Surrogate-model predictions

Task: estimate the surrogate HSE06 result for a nearest-neighbor pair of Mg substituting for C and Ga replacing a Si atom in 4H-SiC.
Answer: energy gain upon Ga_Si(-1) + Mg_C(-1) → Ga_Si–Mg_C(-2) -0.24 eV

Q: What does ML-HSE06 give for the In_Ge-K_i complex in rutile GeO2 (space group P42/mnm)?
A: The neutral binding energy is 3.93 eV.

Task: estimate the estimated r2SCAN result for mobile interstitial H carrying total charge -1 in GaN (wurtzite).
Answer: migration enthalpy 1.57 eV

Q: What does ML-predicted HSE06 give for the Nb-on-Hf substitution with the O_i defect as its nearest neighbour in HfO2 (space group Pca21)?
A: The association energy for Nb_Hf(+1) + O_i(+1) → Nb_Hf–O_i(+2) is -0.08 eV.

Q: What does ML-HSE06 give for Sr on Zr's site next to interstitial Mn in monoclinic ZrO2?
A: The energy released by the reaction Sr_Zr(-2) + Mn_i(+2) → Sr_Zr–Mn_i(0) is 1.21 eV.

Q: What does ML-r2SCAN give for Ni-site H with an adjacent Ni vacancy in fluorite-type NiSi2?
A: The migration barrier is 2 eV.

Task: estimate the ML-HSE06 result for a complex of S occupying one O site and Be at a site normally held by Si at nearest-neighbour separation in α-quartz SiO2.
Answer: binding energy for all-neutral constituents 4.26 eV

Task: estimate the ML-estimated HSE06 result for Ba on In's site next to N on P's site in zinc-blende InP.
Answer: binding energy (positive if they attract) (Ba_In(-1) + N_P(0) → Ba_In–N_P(-1)) 0.73 eV

Task: estimate the estimated HSE06 result for S on Mo's site next to interstitial Cr in 2H-MoS2 (space group P63/mmc).
Answer: binding energy of the complex formed via S_Mo(-2) + Cr_i(+1) → S_Mo–Cr_i(-1) 2.16 eV

Task: estimate the estimated HSE06 result for Cu on the Ga sublattice in the first coordination shell of a single Cd atom replacing Ga in monoclinic Ga2O3.
Answer: charge-conserving binding energy for Cd_Ga(-1) + Cu_Ga(0) → Cd_Ga–Cu_Ga(-1) 0.23 eV

Task: estimate the ML-predicted HSE06 result for B substituting for Al next to H at an interstitial site in rhombohedral LaAlO3 (space group R-3c).
Answer: neutral binding energy 0.96 eV

Task: estimate the estimated HSE06 result for a nearest-neighbor pair of a nickel atom at an interstitial site and tellurium substituting for germanium in alpha-Ge.
Answer: neutral-state association energy -0.01 eV